Estimates from a network trained on simulations for known or invented materials (not first-principles results):

crystal  symmetry  case  functional  result
monoclinic Mg-In compound Mg$_2$In$_5$  No. 15  -  ML-r²SCAN  rms Fermi velocity 10.4 ×10⁵ m/s
orthorhombic cesium potassium copper oxide Cs$_4$KCuO$_3$  No. 71  -  ML-r2SCANh, of the electrons alone, at long wavelengths  refractive index 1.83
InGeSe3  P-31m  (0001) surface, from the bulk band edges  ML-HSE  electron affinity 4.84 eV
rhombohedral zinc manganese oxide ZnMn$_3$O$_7$  No. 148  -  ML-r2SCAN+U shifted to the HSE06 gap  birefringence at 589 nm 0.32
tetragonal Sc-Fe-Co compound ScFeCo$_2$  No. 123  -  ML-r²SCAN  resistivity times mean free path along best axis 16.4 ×10⁻¹⁶ Ω m²
cubic Nb-Fe-Co compound NbFe$_7$Co$_{24}$  No. 221  -  ML-r²SCAN  volume 11.3 Å³/atom
P63/mmc Pt2B(0001) on Im-3m Fe(100)  -  -  ML-r2SCAN+rVV10  contact potential 1.57 eV
orthorhombic manganese lithium germanide MnLiGe$_2$  No. 62  -  ML-r²SCAN  size of the spin polarisation at Fermi level 0.6 %